Values estimated by a neural network (not first-principles results).

Calculations on a native oxygen interstitial (Oᵢ) in KBeB₃O₆ [C222₁] with ML-r2SCAN with HSE06 band edges (remark: further charges may be stable) yield a donor level (+1/0) above Ev of 0.94 eV.